Estimated by a model fitted to DFT

formula; system; functional; remark; +1/0 ionization level above the VBM [eV]
polar orthorhombic HfO2; Be on Hf's site next to Lu on Hf's site; ML-HSE06; shallow levels aren't counted; 0.76